ML estimates for materials that may not exist (not simulated directly).

ML-DFT (r2SCAN) predicts that SrB2UO6 (space group Pna21) has an estimated electronic band gap of 1.07 eV. ML-DFT (r2SCAN) gives the HfIr3/AlGaN2(10-10) interface an energy per unit interface area of 1.80 J m-2. ML-r2SCAN and r2SCAN+rVV10 predicts that PtAs2O6F2 (space group P-3) has a static dielectric constant κ of 6.26. ML-DFT (r2SCAN) gives the (111) face of Ga2ZnSc5 (space group I4/mcm) a surface energy σ of 1.43 J m-2. ML-DFT (r2SCAN) gives the niobium diboride/silicon(001) interface an energy per unit interface area of 1.51 J m-2. ML-DFT (r2SCAN) gives Au4Pd3Zr (space group Immm) a plasma frequency ωp of 3.90 eV. ML-HSE06 on a learned potential's paths gives interstitial barium diffusion in Ba4LiSbTe3 (space group P3m1) (ion charge: 1, path: the easiest) an activation energy for migration of 0.72 eV. ML-r2SCAN with HSE06 band edges gives terbium incorporated on the strontium sublattice in SrKF3 (space group P63/mmc) (at the allowed chemical potentials that minimize its formation energy) (remark: further charges may be stable) a formation energy with the Fermi level at midgap of -2.43 eV.